Estimates, from a fitted model

# ML-estimated shear sound velocity [km s⁻¹]; ML-estimated melting point T_m [kelvins]
LaNiMo = 1.71 1224
Fe5O2 = 2.47 1364
orthorhombic BaCS3 (space group Pnma) = 1.87 993
FeMoRh = 3.15 1759
LuCo0.11Ni0.89Sb = 2.57 1697
TiC0.873N0.097 (space group Fm-3m) = 6.3 3121